Estimated by a model fitted to DFT

Compound & Theory & Remark & Work of separation W$_{sep}$ [J m-2] \\
\hline
Fm-3m Cu(110) on Cmcm FeAl6(001) & surrogate r2SCAN+rVV10 & - & 3.22 \\
TbTe(100)/ScNi$_{2}$(111) & surrogate r2SCAN+rVV10 & - & 2.07 \\
CrB(010)/Na(100) & surrogate r2SCAN+rVV10 & - & 1.25 \\
Ru$_{7}$B$_{3}$(0001)/Ge$_{2}$As$_{2}$Te$_{5}$(0001) & surrogate r2SCAN+rVV10 & this method failed a lab check: work of separation & 2.21 \\
Pd$_{4}$S(110)/ZnGeAs$_{2}$(100) & surrogate r2SCAN+rVV10 & this method failed a lab check: work of separation & 2.46 \\
Co$_{2}$MnSi(110)/LaCuOSe(100) & surrogate r2SCAN+rVV10 & this method failed a lab check: work of separation & 1.52 \\
I4/mmm In(101) on Fm-3m BaSe(100) & surrogate r2SCAN+rVV10 & this method failed a lab check: work of separation & 0.54 \\
AuSn(0001)/Nb$_{3}$B$_{4}$(001) & surrogate r2SCAN+rVV10 & - & 3.15 \\
YMg(100)/NaInS$_{2}$(10$\bar{1}$1) & surrogate r2SCAN+rVV10 & this method failed a lab check: work of separation & 2.71 \\
LiF(110) (rock salt type) with an Al$_{3}$Sc(111) overlayer & surrogate r2SCAN+rVV10 & this method failed a lab check: a work of adhesion's change between two substrates & 0.62 \\
Fm-3m Al(111) on Fm-3m Co2FeSi(110) & surrogate r2SCAN+rVV10 & - & 3.41 \\
R3m MoS2(0001) on P63/mmc K3Bi(10-10) & surrogate r2SCAN+rVV10 & - & 0.34 \\
I4/mcm Co2B(101) on Pnma Ca2Sn(100) & surrogate r2SCAN+rVV10 & this method failed a lab check: work of separation & 1.91 \\
NaAlF$_{4}$(010)/LiB$_{3}$O$_{5}$(100) & surrogate r2SCAN+rVV10 & - & 0.52 \\
PtSi(101)/XeF$_{2}$(101) & surrogate r2SCAN+rVV10 & this method failed a lab check: work of separation & 1.46 \\
YZn(100)/BaSrTi$_{2}$O$_{6}$(110) [perovskite (100)] & surrogate r2SCAN+rVV10 & this method failed a lab check: work of separation & 2.47 \\
LaCd(100)/MgGeP$_{2}$(110) & surrogate r2SCAN+rVV10 & this method failed a lab check: work of separation & 2.14 \\
Pmmn TaNi3(001) on Fm-3m Ac(100) & surrogate r2SCAN+rVV10 & - & 3.26 \\
Ca$_{3}$PN(110)/InS(010) & surrogate r2SCAN+rVV10 & - & 1.04 \\
NiSi$_{2}$(110)/Os(10$\bar{1}$1) & surrogate r2SCAN+rVV10 & - & 4.55 \\
TmAu(100)/LaPd$_{3}$(110) & surrogate r2SCAN+rVV10 & - & 3.46 \\
Fm-3m Au(111) on Pnma SrY2O4(001) & surrogate r2SCAN+rVV10 & this method failed a lab check: work of separation & 1.01 \\
GaSb(110)/CsF(100) & surrogate r2SCAN+rVV10 & - & 0.18 \\
PdTe(10$\bar{1}$0)/Ni(100) & surrogate r2SCAN+rVV10 & - & 2.48 \\